Surrogate-model predictions

{"formula": "Zr(0001) (P6_3/mmc) covered by B13C2(0001) (R-3m)", "xc": "ML-r2SCAN+rVV10", "work per unit area to separate the interface into two free surfaces [J m⁻²]": 5.08}
{"formula": "PrPt2(100) (Fd-3m) covered by CuAl(001) (C2/m)", "xc": "ML-r2SCAN+rVV10", "work per unit area to separate the interface into two free surfaces [J m⁻²]": 3.38}
{"formula": "Fm-3m BaS(100) on F-43m LuNiSb(110)", "xc": "ML-r2SCAN+rVV10", "work per unit area to separate the interface into two free surfaces [J m⁻²]": 0.82}
{"formula": "LaN(100) (Fm-3m) covered by SnO(001) (P4/nmm)", "xc": "ML-r2SCAN+rVV10", "work per unit area to separate the interface into two free surfaces [J m⁻²]": 0.73}
{"formula": "LaCuOSe(100) (P4/nmm) covered by SnS(100) (Pnma)", "xc": "ML-r2SCAN+rVV10", "work per unit area to separate the interface into two free surfaces [J m⁻²]": 0.66}
{"formula": "CoAl(110) (Pm-3m) covered by LaSn3(100) (Pm-3m)", "xc": "ML-r2SCAN+rVV10", "work per unit area to separate the interface into two free surfaces [J m⁻²]": 2.39}
{"formula": "Ru(0001) bonded to ZrO2(110) (polar orthorhombic hafnia structure)", "xc": "ML-r2SCAN+rVV10", "remark": "this method failed a lab check: a work of adhesion's change between two substrates", "reversible work per unit area to separate the interface into two free surfaces [J m⁻²]": 1.97}
{"formula": "Re(0001) bonded to TiO2(101) (anatase structure)", "xc": "ML-r2SCAN+rVV10", "remark": "this method failed a lab check: a work of adhesion's change between two substrates", "reversible work per unit area to separate the interface into two free surfaces [J m⁻²]": 1.29}
{"formula": "Cu3Au(111) bonded to ZnGa2O4(001) (spinel type)", "xc": "ML-r2SCAN+rVV10", "remark": "this method failed a lab check: a work of adhesion's change between two substrates", "reversible work per unit area to separate the interface into two free surfaces [J m⁻²]": 1.16}
{"formula": "Cs(110) (Im-3m) covered by Ag(111) (Fm-3m)", "xc": "ML-r2SCAN+rVV10", "work per unit area to separate the interface into two free surfaces [J m⁻²]": 0.77}
{"formula": "ZnSe(100) (F-43m) covered by SrPd2(100) (Fd-3m)", "xc": "ML-r2SCAN+rVV10", "remark": "this method failed a lab check: work of separation", "work per unit area to separate the interface into two free surfaces [J m⁻²]": 1.95}
{"formula": "VB(111) (Cmcm) covered by NbAs(101) (I4_1md)", "xc": "ML-r2SCAN+rVV10", "work per unit area to separate the interface into two free surfaces [J m⁻²]": 3.49}
{"formula": "P63/mmc PtSn(10-10) on P63/mmc Pm(0001)", "xc": "ML-r2SCAN+rVV10", "work per unit area to separate the interface into two free surfaces [J m⁻²]": 2.75}
{"formula": "KErS2(10-14) (R-3m) covered by Cu2CdSiTe4(110) (I-42m)", "xc": "ML-r2SCAN+rVV10", "work per unit area to separate the interface into two free surfaces [J m⁻²]": 0.5}
{"formula": "BiTaO4(010) (Pnna) covered by AlN(11-20) (P6_3mc)", "xc": "ML-r2SCAN+rVV10", "work per unit area to separate the interface into two free surfaces [J m⁻²]": 1.79}
{"formula": "Ag2ZnSnS4(001) (I-42m) covered by FeAs2(010) (Pnnm)", "xc": "ML-r2SCAN+rVV10", "work per unit area to separate the interface into two free surfaces [J m⁻²]": 0.55}
{"formula": "Pd3Sn(110) (Pm-3m) covered by ThRh3(100) (Pm-3m)", "xc": "ML-r2SCAN+rVV10", "work per unit area to separate the interface into two free surfaces [J m⁻²]": 3.81}
{"formula": "BaSnO3(110) (Pm-3m) covered by Ti3InN(100) (Pm-3m)", "xc": "ML-r2SCAN+rVV10", "remark": "this method failed a lab check: work of separation", "work per unit area to separate the interface into two free surfaces [J m⁻²]": 3.42}
{"formula": "CuAlSe2(110) (I-42d) covered by ScRh3(110) (Pm-3m)", "xc": "ML-r2SCAN+rVV10", "remark": "this method failed a lab check: work of separation", "work per unit area to separate the interface into two free surfaces [J m⁻²]": 2.43}
{"formula": "AgMg(110) bonded to In2O3(0001) (corundum structure)", "xc": "ML-r2SCAN+rVV10", "remark": "this method failed a lab check: a work of adhesion's change between two substrates", "reversible work per unit area to separate the interface into two free surfaces [J m⁻²]": 2.42}
{"formula": "BiVO4(010) (C2/c) covered by YN(100) (Fm-3m)", "xc": "ML-r2SCAN+rVV10", "work per unit area to separate the interface into two free surfaces [J m⁻²]": 1.41}
{"formula": "Fe4N(100) (Pm-3m) covered by Pd4S(100) (P-42_1c)", "xc": "ML-r2SCAN+rVV10", "work per unit area to separate the interface into two free surfaces [J m⁻²]": 4.41}
{"formula": "Be(0001) on CaSnO3(001) (orthorhombic perovskite structure)", "xc": "ML-r2SCAN+rVV10", "remark": "this method failed a lab check: a work of adhesion's change between two substrates", "reversible work per unit area to separate the interface into two free surfaces [J m⁻²]": 2.65}
{"formula": "R-3m YOF(01-12) on P-3m1 SnS2(0001)", "xc": "ML-r2SCAN+rVV10", "work per unit area to separate the interface into two free surfaces [J m⁻²]": 0.4}